At the ML-r2SCAN+rVV10 with HSE06 band edges level, LiRhO2 (0001) (R-3m) covered by Nb3Se4 (10-10) (P63/m) (remark: this method failed a lab check) shows an electron barrier of 1.09 eV.
At the ML-r2SCAN+rVV10 with HSE06 band edges level, P63/mmc Ti3Al(0001) on F-43m BN(110) (remark: this method failed a lab check) shows an electron barrier of 3.05 eV.